Au4Zn3 (C222), (021) surface | ML-r²SCAN | work function φ 4.70 eV